Estimates for ideal, clean interfaces

ML-predicted r2SCAN+rVV10 run on rock-salt NdSb(100) covered by tetragonal TaP(001) finished: work of separation (WoS) = 2.81 J/m2
ML-predicted r2SCAN+rVV10 run on cubic NiAl(111) covered by orthorhombic Mo₂C(101) finished: work of separation (WoS) = 4.27 J/m2
ML-predicted r2SCAN+rVV10 run on orthorhombic RbO(013) covered by AlB2-type YSi₂(101̄0) (remark: this method failed a lab check: work of separation) finished: work of separation (WoS) = 0.32 J/m2
ML-predicted r2SCAN+rVV10 run on orthorhombic HfSi₂(021) covered by fcc Rh(110) finished: work of separation (WoS) = 4.91 J/m2
ML-predicted r2SCAN+rVV10 run on body-centered tetragonal In(101) covered by orthorhombic PtSi(011) finished: work of separation (WoS) = 1.63 J/m2
ML-predicted r2SCAN+rVV10 run on rhombohedral NaRhO₂(0001) covered by 6H SiC(0001)B finished: work of separation (WoS) = 2.21 J/m2
ML-predicted r2SCAN+rVV10 run on rhombohedral Ba₂PCl(101̄4) covered by cubic MgPd(100) (remark: this method failed a lab check: work of separation) finished: work of separation (WoS) = 1.65 J/m2
ML-predicted r2SCAN+rVV10 run on cubic CsH(110) covered by fcc Au(100) (remark: this method failed a lab check: work of separation) finished: work of separation (WoS) = 1.1 J/m2